Estimates for ideal, clean interfaces

crystal & functional & remark & interfacial work of separation [J m⁻²] \\
\hline
R-3m HgIn(10-14) on P-3m1 ThCu2P2(10-11) & estimated r2SCAN+rVV10 & this method failed a lab check: work of separation & 0.91 \\
HoTl (110) with a Cu6Sn5 (001) overlayer & estimated r2SCAN+rVV10 & - & 2.25 \\
CsS (010) with a NiTe2 (0001) overlayer & estimated r2SCAN+rVV10 & this method failed a lab check: work of separation & 0.33 \\
MnF2 (110) with a PtTe (0001) overlayer & estimated r2SCAN+rVV10 & this method failed a lab check: work of separation & 0.31 \\
C2/m Hf2Te(001) on P-3m1 CaCd2As2(0001) & estimated r2SCAN+rVV10 & this method failed a lab check: work of separation & 0.74 \\
Ir(111) on BaO(110) (rock salt structure) & estimated r2SCAN+rVV10 & this method failed a lab check: a work of adhesion's change between two substrates & 1.21 \\
GaSe (0001) (P63/mmc) with an AuZn (111) overlayer & estimated r2SCAN+rVV10 & this method failed a lab check: work of separation & 0.46 \\
MgAl2Se4 (0001) with a Ti5Si4 (100) overlayer & estimated r2SCAN+rVV10 & this method failed a lab check: work of separation & 0.51 \\
Sr2ZnN2 (001) with an Al (100) overlayer & estimated r2SCAN+rVV10 & this method failed a lab check: work of separation & 1.66 \\
I-42d SiO2(001) on Fm-3m Na2Se(110) & estimated r2SCAN+rVV10 & - & 1.35 \\
RbLuSe2 (11-20) with a Bi2O2Te (101) overlayer & estimated r2SCAN+rVV10 & - & 0.77 \\
Lu (10-10) with a PtSi (101) overlayer & estimated r2SCAN+rVV10 & - & 3.79 \\
ScAl3N4 (010) [wurtzite (11-20)] with a MgMoN2 (0001) overlayer & estimated r2SCAN+rVV10 & - & 2.27 \\
Cmce Ga(001) on P63/mmc Mg(0001) & estimated r2SCAN+rVV10 & - & 1.36 \\
La(111) on Si3N4(10−10) (β-silicon nitride structure) & estimated r2SCAN+rVV10 & this method failed its lab check & 2.61 \\
SrO (100) with a Fe3Al (100) overlayer & estimated r2SCAN+rVV10 & this method failed a lab check: work of separation & 1.34 \\
PdP2O6 (210) with a LaSF (101) overlayer & estimated r2SCAN+rVV10 & - & 2.1 \\
TaRu (101) with a BaMoO3 (100) overlayer & estimated r2SCAN+rVV10 & - & 3.13 \\
Fm-3m Ir(110) on Fd-3m LuRh2(100) & estimated r2SCAN+rVV10 & - & 4.98 \\
ilmenite-type CaSnO3 (0001) with a Nb2AlC (0001) overlayer & estimated r2SCAN+rVV10 & this method failed a lab check: work of separation & 2.09 \\
Cd (0001) with a CuSe2 (101) overlayer & estimated r2SCAN+rVV10 & - & 0.75 \\
BaAl2O4 (0001) with a Pt3Te4 (0001) overlayer & estimated r2SCAN+rVV10 & this method failed a lab check: work of separation & 0.46 \\
Pt3Sn(111) on ZrO2(001) (tetragonal zirconia structure) & estimated r2SCAN+rVV10 & this method failed a lab check: a work of adhesion's change between two substrates & 0.9 \\
Sn (110) with a SrNbO3 (101) overlayer & estimated r2SCAN+rVV10 & - & 1.34 \\